Machine-learning estimates, not calculations

A substitutional nitrogen impurity at the silicon site adjacent to a substitutional titanium impurity at the silicon site in 4H-SiC (space group P63mc, #186) was studied in estimated DFT-HSE06 (remark: shallow levels aren't counted), where its (0/1−) acceptor level above the valence band equals 2.35 eV.